Estimated by a model fitted to DFT

Within ML-predicted HSE06, a pair made of an interstitial H atom and an interstitial Cu atom in sapphire (Al$_{2}$O$_{3}$) is found to have a binding energy (positive if they attract) (between neutral defects) of 4.07 eV.

Within ML-HSE06, Sc on Hf's site next to interstitial N in monoclinic HfO2 (P21/c) (remark: shallow levels aren't counted) is found to have a transition level above valence band (+1/0) of 2.31 eV.